# Predictions of a model fitted to DFT for materials that may not exist (not first-principles results)

Si<sub>3</sub>Nb gate electrode on a-HfO<sub>2</sub>; ML-r2SCAN meta-GGA (remark: a learned potential made the glass); work of adhesion W<sub>ad</sub> for rigid separation 1.7 J/m2
TiSn9O20 (C2/m), (100) surface; ML-r2SCAN meta-GGA; surface energy per unit area 1.3 J/m2
Rh<sub>4</sub>GaSn (P4/mmm); ML-r2SCAN meta-GGA; predicted energy band gap 0.0 eV
Be<sub>13</sub>Si<sub>2</sub>P<sub>6</sub> (I-43m); ML-r²SCAN+rVV10 and HSE06; optical permittivity ε<sub>opt</sub> 11
Rb<sub>2</sub>ZnHfZrN<sub>4</sub> (P2/c); ML-r2SCAN meta-GGA; heat of formation -1.0 eV/atom
zinc-blende ZnTe(100) on orthorhombic PbZrO<sub>3</sub>(001); ML-r²SCAN+rVV10 with HSE06 band edges; valence band offset E<sub>v</sub>(ZnTe) − E<sub>v</sub>(PbZrO<sub>3</sub>) 1.6 eV
BaMgPdAu (R3m), (11-20) facet; ML-r2SCAN meta-GGA; surface energy per unit area 0.7 J/m2
ordered Cd<sub>0.25</sub>Hg<sub>0.75</sub>CN<sub>2</sub> (P-1); ML-r2SCAN meta-GGA; optical permittivity ε<sub>opt</sub> 4.5